Surrogate-model predictions

## o-hafnium dioxide [Pca2₁], Mo_{Hf}–Hᵢ complex
ML-estimated HSE06 results
remark: shallow levels aren't counted
charge-state transition level (1-/2-) under the CBM: 1.42 eV

## sapphire (aluminium oxide), Re_{Al}–Coᵢ complex
estimated HSE06 results
remark: shallow levels aren't counted
charge-state transition level (0/1-) referenced to the VBM: 6.51 eV

## cubic scandium(III) oxide, In_{Sc}–Ti_{Sc} complex
surrogate HSE06 results
remark: shallow levels aren't counted
charge-state transition level (0/1-) referenced to the VBM: 4.96 eV

## hexagonal lanthanum(III) oxide, C_{La}–P_{La} complex
surrogate HSE06 results
binding energy for neutral defects (isolated defects minus complex): 2.01 eV

## rock salt magnesia, Clᵢ diffusion, q=+1
estimated r²SCAN results
migration barrier: 1.29 eV

## 4H-carborundum [P6₃mc], P_{C}–Crᵢ complex
ML-HSE06 results
remark: shallow levels aren't counted
charge-state transition level (2+/1+) referenced to the VBM: 1.79 eV

## cubic gallium(III) phosphide, Hf_{Ga}–Se_{P} complex
ML-estimated HSE06 results
remark: shallow levels aren't counted
charge-state transition level (2+/0) under the CBM: 0.23 eV

## rock salt titanium monocarbide, migration of the Se_{Ti}–Vac_{Ti} pair
ML-r²SCAN results
migration barrier: 5.25 eV

## GaN [P63mc], Sr migration by the vacancy mechanism, wurtzite, on Ga's site, paired with a vacancy of Ga, charge -4
estimated HSE06 results
migration barrier: 2.54 eV

## diamond cubic elemental silicon, N_{Si}–Pd_{Si} complex
ML-estimated HSE06 results
remark: shallow levels aren't counted
charge-state transition level (1+/0) referenced to the VBM: 0.42 eV

## 2H-WSe2 [P63/mmc], interstitial Fe next to interstitial H
surrogate HSE06 results
binding energy for (Feᵢ-Hᵢ)¹⁺ formed from Feᵢ¹⁺ + Hᵢ⁰ (isolated defects minus complex): 0.47 eV